Surrogate-model predictions

formula  functional  remark  work of separation [J/m²]
Ce (111)/Ta3N5 (110) (pseudobrookite type) stack  ML-predicted r2SCAN+rVV10  this method failed its lab check  2.9
film of ScPt3 (100) (Pm-3m) on Ni3N (0001) (P6322)  ML-predicted r2SCAN+rVV10  -  4.1
film of Cu3Al (001) (Pmmn) on MgPdF6 (0001) (R-3)  ML-predicted r2SCAN+rVV10  this method failed a lab check: work of separation  4.6
film of Ta2B (101) (I4/mcm) on CuBS2 (103) (I-42d)  ML-predicted r2SCAN+rVV10  this method failed a lab check: work of separation  3.2